Machine-learning estimates for materials that may not exist:

We ran ML-r2SCAN+rVV10 on CuZn(110) on MgTiO3(10−14) (ilmenite structure) (remark: this method failed a lab check) and found that its work of separation is 0.79 J/m².
When the tin bismuth selenide SnBiSe3 (P-3) is calculated with ML-r2SCAN+rVV10, the plasma frequency is 1.07 eV.
We ran ML-r2SCAN+rVV10 with HSE06 band edges on monolayer α-In2Se3 (octahedral In down) on NiSi2(110) (remark: this method failed a lab check) and found that its electron barrier is -0.37 eV.
We ran ML-r2SCAN+rVV10 on amorphous Co35Al35Zr15Sr15 oxide (remark: a learned potential made the glass) and found that its formation energy is -2.89 eV/atom.
When the (1 -1 0) surface of Zn10Sn3Te15Se (P1) is calculated with ML-r2SCAN+rVV10, the surface energy is 0.47 J/m².
When CaF2 (111) (Fm-3m) on a Bi2Se3 (0001) (R-3m) substrate is calculated with ML-r2SCAN+rVV10 with HSE06 band edges, the valence offset (film less substrate) is -3.78 eV.
When the Ga_Gd–Gd_Ga double antisite in gadolinium gallium oxide Gd3GaO6 (Cmc2_1) (charge: 0) is calculated with ML-DFT-r2SCAN, the energy to exchange two nearby atoms is 2.45 eV.
We ran ML-GW (G0W0@r2SCAN) on the titanium chromium tin oxide TiCr3Sn4O19 (P-1) and found that its predicted band gap is 3.93 eV.
We ran ML-DFT-r2SCAN on K4BaSr3Os2O12 (P2_1) and found that its hole mass is 18.5 m_e.
When the (1 0 0) surface of intermetallic YCu2Zr2 (P4/nmm) is calculated with ML-DFT-r2SCAN, the surface energy is 1.66 J/m².
When molybdenum containing dissolved carbon at 700 kelvin is calculated with ML-DFT-r2SCAN, the free energy of segregation to grain boundaries is -2.24 eV.
When Co(0001) on Pd2Si(10−11) (Fe2P structure) is calculated with ML-r2SCAN+rVV10 (remark: this method failed a lab check), the work of separation is 3.10 J/m².
We ran ML-DFT-r2SCAN on a film of AuCo on a-ZrO2 (remark: a learned potential made the glass; this method failed a lab check) and found that its effective work function is 4.67 eV.
When CaSnSb3P10Au2 (P2_1/m) is calculated with ML-r2SCAN+rVV10, the bulk modulus is 53 GPa.
We ran ML-DFT-r2SCAN on Ti3Co2Ga (P4/mmm) and found that its formation energy is -0.42 eV per atom.
We ran ML-DFT-r2SCAN on intermetallic Ca2Ga3 (P4/m) and found that its shear modulus is 32.1 GPa.